1. AgNH3Br in bilayer form: ML-r2SCAN+rVV10 (remark: this method failed a lab check) W_sep 0.325 J/m2
2. CuF(OH) in bilayer form: ML-r2SCAN+rVV10 (remark: this method failed a lab check) W_sep 0.862 J/m2
3. CuO2I in bilayer form: ML-r2SCAN+rVV10 (remark: this method failed a lab check) W_sep 0.353 J/m2
4. Li2WSe4 in bilayer form: ML-r2SCAN+rVV10 (remark: this method failed a lab check) W_sep 0.205 J/m2
5. SnBi in bilayer form: ML-r2SCAN+rVV10 (remark: this method failed a lab check) W_sep 0.385 J/m2
6. bilayer Ta2PtS6: ML-r2SCAN+rVV10 (remark: this method failed a lab check) W_sep 0.342 J/m2
7. Li2Hf(OH)6 in bilayer form: ML-r2SCAN+rVV10 (remark: this method failed a lab check) W_sep 0.504 J/m2
8. Na2Pt(OH)6 in bilayer form: ML-r2SCAN+rVV10 (remark: this method failed a lab check) W_sep 0.620 J/m2
9. Pt2TlSe3 in bilayer form: ML-r2SCAN+rVV10 (remark: this method failed a lab check) W_sep 0.478 J/m2
10. NaB(OH)4 in bilayer form: ML-r2SCAN+rVV10 (remark: this method failed a lab check) W_sep 0.563 J/m2
11. bilayer AlBr3: ML-r2SCAN+rVV10 (remark: this method failed a lab check) W_sep 0.166 J/m2
12. Hf2AsTe2 in bilayer form: ML-r2SCAN+rVV10 (remark: this method failed a lab check) W_sep 0.352 J/m2
13. SnSb2Te4 in bilayer form: ML-r2SCAN+rVV10 (remark: this method failed a lab check) W_sep 0.326 J/m2
14. TlSiTe3 in bilayer form: ML-r2SCAN+rVV10 (remark: this method failed a lab check) W_sep 0.307 J/m2
15. Li2Pt(OH)6 in bilayer form: ML-r2SCAN+rVV10 (remark: this method failed a lab check) W_sep 0.720 J/m2
16. RuOCl2 in bilayer form: ML-r2SCAN+rVV10 (remark: this method failed a lab check) W_sep 0.270 J/m2
17. La2TeI2 in bilayer form: ML-r2SCAN+rVV10 (remark: this method failed a lab check) W_sep 0.206 J/m2
18. TaNi2Te2 in bilayer form: ML-r2SCAN+rVV10 (remark: this method failed a lab check) W_sep 0.371 J/m2
19. bilayer OsNBr: ML-r2SCAN+rVV10 (remark: this method failed a lab check) W_sep 0.300 J/m2
20. bilayer ISSe: ML-r2SCAN+rVV10 (remark: this method failed a lab check) W_sep 0.249 J/m2
21. bilayer Nb3MnS8: ML-r2SCAN+rVV10 (remark: this method failed a lab check) W_sep 0.348 J/m2
22. SiAs in bilayer form: ML-r2SCAN+rVV10 (remark: this method failed a lab check) W_sep 0.257 J/m2
23. MnCl2 in bilayer form: ML-r2SCAN+rVV10 (remark: this method failed a lab check) W_sep 0.188 J/m2
24. SnBi2Se4 in bilayer form: ML-r2SCAN+rVV10 (remark: this method failed a lab check) W_sep 0.297 J/m2